Estimated by a model fitted to DFT

1. I4/mcm Ni2B(110) on Pnnm Zr2Se(010): surrogate r2SCAN+rVV10 work of separation 3.69 J/m²
2. tetragonal Nb5Te4 (110)/cubic Co2MnSi (111): surrogate r2SCAN+rVV10 work of separation 2.31 J/m²
3. Ga (010)/Nb2O5 (110): surrogate r2SCAN+rVV10 (remark: this method failed a lab check: a work of adhesion's change between two substrates) work of separation 0.89 J/m²
4. tetragonal TaTe4 (100)/M'-type GdTaO4 (11-1): surrogate r2SCAN+rVV10 (remark: this method failed a lab check: work of separation) work of separation 0.32 J/m²
5. full-Heusler Co2MnAl (100)/cubic ScS (100): surrogate r2SCAN+rVV10 work of separation 2.2 J/m²
6. I4/m Hf5Te4(110) on P4/mmm MnGa(001): surrogate r2SCAN+rVV10 work of separation 1.88 J/m²
7. CaCu5-type YCo5 (0001)/hexagonal Zn (0001): surrogate r2SCAN+rVV10 work of separation 3.41 J/m²
8. Fm-3m Cu(111) on Pm-3m CuAu3(111): surrogate r2SCAN+rVV10 work of separation 2.85 J/m²
9. P63/mmc Ho(10-11) on Cmcm NaAlF4(010): surrogate r2SCAN+rVV10 (remark: this method failed a lab check: work of separation) work of separation 0.52 J/m²
10. rhombohedral B13C2 (0001)/hexagonal WSe2 (0001): surrogate r2SCAN+rVV10 (remark: this method failed a lab check: work of separation) work of separation 0.65 J/m²
11. rhombohedral Y2C (10-14)/cubic MgTe2 (100): surrogate r2SCAN+rVV10 (remark: this method failed a lab check: work of separation) work of separation 2.1 J/m²
12. TaN (10-10) [P-6m2]/hexagonal NiSb (10-11): surrogate r2SCAN+rVV10 work of separation 1.7 J/m²
13. orthorhombic BaPd (010)/hexagonal WC (10-10): surrogate r2SCAN+rVV10 work of separation 1.92 J/m²
14. orthorhombic ScAlN2 (110) [wurtzite (10-10)]/rhombohedral BaGeF6 (01-12): surrogate r2SCAN+rVV10 work of separation 1.08 J/m²
15. cubic Sc3InN (110)/tetragonal ZnF2 (110): surrogate r2SCAN+rVV10 (remark: this method failed a lab check: work of separation) work of separation 2.28 J/m²
16. Fm-3m Co2FeAl(110) on I-43d Sc4C3(110): surrogate r2SCAN+rVV10 (remark: this method failed a lab check: work of separation) work of separation 2.95 J/m²